Surrogate-model predictions for possibly hypothetical materials (not first-principles results).

## triclinic Rb₁₆Ag₇SnBr₁₂Cl₄₃ (space group P1̄, No. 2)
ML-r²SCAN with spin–orbit coupling results
valence-band spin splitting: 0.00 meV

## Ba3Se4 (space group C2/m)
ML-r²SCAN with spin–orbit coupling results
valence-band spin splitting: 0.00 meV

## monoclinic Y₂Ge₄CN₆ (space group P2₁/c, No. 14)
ML-r²SCAN with spin–orbit coupling results
valence-band spin splitting: 0.00 meV

## LaLuBr3F3 (space group Amm2)
ML-r²SCAN with spin–orbit coupling results
valence-band spin splitting: 0.33 meV

## rhombohedral Mg₃Ga₂Se₆ (space group R3, No. 146)
ML-r²SCAN with spin–orbit coupling results
valence-band spin splitting: 8.70 meV

## monoclinic Tl₆HClO₂ (space group Cc, No. 9)
ML-r²SCAN with spin–orbit coupling results
valence-band spin splitting: 6.08 meV

## SrPb7O8 (space group P63/m)
ML-r²SCAN with spin–orbit coupling results
valence-band spin splitting: 0.00 meV

## trigonal TlPbSbBr₆ (space group P3̄1c, No. 163)
ML-r²SCAN with spin–orbit coupling results
valence-band spin splitting: 0.00 meV

## monoclinic Ba₄BiO(PO₄)₃ (space group P2₁/m, No. 11)
ML-r²SCAN with spin–orbit coupling results
valence-band spin splitting: 0.00 meV

## triclinic BBr₃ (space group P1̄, No. 2)
ML-r²SCAN with spin–orbit coupling results
valence-band spin splitting: 0.00 meV

## B2ScBiO6 (space group R-3)
ML-r²SCAN with spin–orbit coupling results
valence-band spin splitting: 0.00 meV

## monoclinic Sr₃Sc₄O₉ (space group P2₁/m, No. 11)
ML-r²SCAN with spin–orbit coupling results
valence-band spin splitting: 0.00 meV

## K2Pt5S6 (space group P21/c)
ML-r²SCAN with spin–orbit coupling results
valence-band spin splitting: 0.00 meV

## monoclinic Rb₂GeBP₂ (space group C2/m, No. 12)
ML-r²SCAN with spin–orbit coupling results
valence-band spin splitting: 0.00 meV

## CaZnHf2O6 (space group R-3)
ML-r²SCAN with spin–orbit coupling results
valence-band spin splitting: 0.00 meV

## monoclinic Ba₃Ca₂Ge₂N₆ (space group C2/c, No. 15)
ML-r²SCAN with spin–orbit coupling results
valence-band spin splitting: 0.00 meV

## orthorhombic Na₂KCuTe₂ (space group Ibam, No. 72)
ML-r²SCAN with spin–orbit coupling results
valence-band spin splitting: 0.00 meV

## C8H12Br2S (space group C2/c)
ML-r²SCAN with spin–orbit coupling results
valence-band spin splitting: 0.00 meV

## Lu2SeS2 (space group Immm)
ML-r²SCAN with spin–orbit coupling results
valence-band spin splitting: 0.00 meV

## orthorhombic ordered Zn₀.₅Cd₀.₅SeSO₇ (space group Pmc2₁, No. 26)
ML-r²SCAN with spin–orbit coupling results
valence-band spin splitting: 0.02 meV

## FrKNa2Cl4 (space group P2/m)
ML-r²SCAN with spin–orbit coupling results
valence-band spin splitting: 0.00 meV

## rhombohedral LaSbS₃ (space group R3̄, No. 148)
ML-r²SCAN with spin–orbit coupling results
valence-band spin splitting: 0.00 meV

## triclinic C₁₁H₁₂N₄O (space group P1̄, No. 2)
ML-r²SCAN with spin–orbit coupling results
valence-band spin splitting: 0.00 meV

## monoclinic Sr₈Y₄PaP₁₁ (space group C2/m, No. 12)
ML-r²SCAN with spin–orbit coupling results
valence-band spin splitting: 0.00 meV